# Approximate values from a learned model (not first-principles results)

Compound & Space group & Case & Method & Remark & Result \\
\hline
In₁₆LaPt₈Sr₇ (131) surface & Cmcm & - & an ML model of the study of adsorption in HSE06 (starting from r2SCAN's structures) & - & adsorption energy of N by HSE06 0.10 eV \\
a-TiO₂–Bi₂O₃ (74.2 mol% TiO₂, 25.8 mol% Bi₂O₃) & - & - & ML-DFT (r2SCAN) & a learned potential made the glass & static dielectric constant 31.3 \\
Ru(0001) deposited on rutile-structured TiO₂(100) & - & - & ML-r2SCAN+rVV10 with HSE06 band edges & - & electron barrier 0.50 eV \\
ZrS(001) on top of SrO(100), lattice match 2 & - & - & ML-r2SCAN+rVV10 with HSE06 band edges & this method failed a lab check & electron barrier 2.51 eV \\
ScH₂/Si(100) interface & - & - & ML-DFT (r2SCAN) & - & interface energy 0.70 J/m² \\
Y3Pt4In4 & Immm & - & ML-DFT (r2SCAN) & - & bulk modulus 110 GPa \\
Cu₂Mg₂Te₃ & C2/m & T/K = 300 & ML-DFT (r2SCAN) & - & isotopically pure lattice thermal conductivity 1.08 W/(m K) \\
Mg3Al3Ga21P26 & P-1 & at 300 K & ML-r2SCAN+rVV10 & - & isotopically pure lattice thermal conductivity 25.2 W/(m K) \\
a-Si₀.₄₆Al₀.₃₆Ta₀.₁₂Sc₀.₀₆O₁.₆₉N₀.₁₁ & - & - & an ML model of a learned potential & - & density 3.25 g/cm³ \\
crystalline NbAg on amorphous ZrO2 & - & - & ML-DFT (r2SCAN) & a learned potential made the glass; this method failed a lab check & effective work function 3.75 eV \\
Al₃Sb (010) surface & Cmcm & - & ML-DFT (r2SCAN) & - & surface energy 0.42 J/m² \\
MnO₄Sr₂ & I4/mmm & - & ML-DFT (r2SCAN) & - & mean electron effective mass 0.48 electron masses \\